Task: estimate the ML-r2SCAN+rVV10 result for a-Si<sub>27</sub>Hf<sub>6.3</sub>O<sub>66.7</sub> (remark: a learned potential made the glass).
Answer: elastic modulus 69 GPa

Q: What does ML-r2SCAN+rVV10 give for amorphous Si24H62N14 at 1.903 g/cm³ (remark: a learned potential made the glass)?
A: The elastic modulus is 51.5 GPa.

Q: What does ML-r2SCAN+rVV10 give for a-Zr<sub>16.7</sub>Nb<sub>8.2</sub>Ca<sub>6.1</sub>Hf<sub>3.1</sub>O<sub>66</sub> (remark: a learned potential made the glass)?
A: The elastic modulus is 111 GPa.

Task: estimate the ML-r2SCAN+rVV10 result for amorphous gallium-arsenic-tellurium (5 at.% Ga, 31 at.% As and 64 at.% Te) (remark: a learned potential made the glass).
Answer: elastic modulus 20.0 GPa

Q: What does ML-r2SCAN+rVV10 give for a-Si<sub>15.4</sub>Hf<sub>10.1</sub>Al<sub>9.4</sub>O<sub>65.1</sub> (remark: a learned potential made the glass)?
A: The elastic modulus is 96 GPa.

Task: estimate the ML-r2SCAN+rVV10 result for amorphous antimony-phosphorus-sulfur (24 at.% Sb, 9 at.% P and 67 at.% S) (remark: a learned potential made the glass).
Answer: elastic modulus 17.4 GPa

Q: What does ML-r2SCAN+rVV10 give for a-Hf<sub>23.7</sub>Si<sub>5</sub>Zr<sub>2.7</sub>Ti<sub>2</sub>O<sub>66.7</sub> (remark: a learned potential made the glass)?
A: The elastic modulus is 132 GPa.

Task: estimate the ML-r2SCAN+rVV10 result for amorphous La80Ta15Hf5 oxide (remark: a learned potential made the glass).
Answer: elastic modulus 84 GPa

Task: estimate the ML-r2SCAN+rVV10 result for amorphous La55H25N20 at 3.081 g/cm³ (remark: a learned potential made the glass).
Answer: elastic modulus 109 GPa

Task: estimate the ML-r2SCAN result for amorphous Ta60Mo25Ni15 (remark: a learned potential made the glass; the modulus is about 15% above a fully relaxed glass's).
Answer: elastic modulus 148 GPa

Q: What does ML-r2SCAN give for tantalum-zirconium metallic glass (57 at.% Ta and 43 at.% Zr) (remark: a learned potential made the glass; the modulus is about 15% above a fully relaxed glass's)?
A: The elastic modulus is 89 GPa.

Task: estimate the ML-r2SCAN result for nickel-indium-barium metallic glass (79 at.% Ni, 13 at.% In and 8 at.% Ba) (remark: a learned potential made the glass; the modulus is about 15% above a fully relaxed glass's).
Answer: elastic modulus 73 GPa